Machine-learning estimates, not calculations

With ML-r2SCAN+rVV10, we obtain for Pa (110) [I4/mmm] grown on LaVO$_{4}$ (010) [P2$_{1}$/c] (remark: this method failed a lab check: work of separation) an ideal work of separation (W$_{sep}$) of 2.4 J/m².

With ML-r2SCAN+rVV10, we obtain for Pm-3m ScAl3(110) on P63/mmc Ru(10-11) an ideal work of separation (W$_{sep}$) of 4.35 J/m².

Calculations on Hf$_{5}$Te$_{4}$ (110) [I4/m] grown on ZrRh$_{3}$ (100) [Pm$\bar{3}$m] with ML-r2SCAN+rVV10 yield an ideal work of separation (W$_{sep}$) of 2.69 J/m².

Calculations on Fm-3m Pb(100) on Fddd TiGe2(111) with ML-r2SCAN+rVV10 yield an ideal work of separation (W$_{sep}$) of 0.98 J/m².